Estimated by a model fitted to DFT

P6/mmm ScB2(0001) on Pmn21 Cu2CdSiSe4(110) by ML-estimated r²SCAN+rVV10 (remark: this method failed a lab check: work of separation) -> work of separation per unit area 2.11 J/m^2
NaCl (110) (Fm-3m)/Cu2ZnSnSe4 (100) (I-4) interface by ML-estimated r²SCAN+rVV10 -> work of separation per unit area 0.3 J/m^2
Tm (10-11) (P63/mmc)/Nb (110) (Im-3m) interface by ML-estimated r²SCAN+rVV10 -> work of separation per unit area 3.03 J/m^2
Li(110) on LaAlO3(10−10) (rhombohedral perovskite structure) by ML-estimated r²SCAN+rVV10 (remark: this method failed a lab check: a work of adhesion's change between two substrates) -> interface separation energy 1.22 J/m^2
ScNi2 (111) (Fd-3m)/BaNbO3 (100) (Pm-3m) interface by ML-estimated r²SCAN+rVV10 -> work of separation per unit area 2.94 J/m^2
FeSn (10-10) (P6/mmm)/PtGe (101) (Pnma) interface by ML-estimated r²SCAN+rVV10 -> work of separation per unit area 1.9 J/m^2
P42/mnm MnO2(100) on Pnma SrCaSi(100) by ML-estimated r²SCAN+rVV10 -> work of separation per unit area 2.15 J/m^2
ThGe (100) (Fm-3m)/Ta2C (0001) (P-3m1) interface by ML-estimated r²SCAN+rVV10 -> work of separation per unit area 3.25 J/m^2
LaRu2 (110) (Fd-3m)/Na3OCl (110) (Pm-3m) interface by ML-estimated r²SCAN+rVV10 (remark: this method failed a lab check: work of separation) -> work of separation per unit area 1.14 J/m^2
YN (100) (Fm-3m)/C (100) (Fd-3m) interface by ML-estimated r²SCAN+rVV10 -> work of separation per unit area 1.83 J/m^2
FeGa3 (001) (P42/mnm)/AuBr (001) (P42/ncm) interface by ML-estimated r²SCAN+rVV10 -> work of separation per unit area 0.46 J/m^2
Sm (0001) (P63/mmc)/Cu2CdSiTe4 (001) (I-42m) interface by ML-estimated r²SCAN+rVV10 (remark: this method failed a lab check: work of separation) -> work of separation per unit area 1.82 J/m^2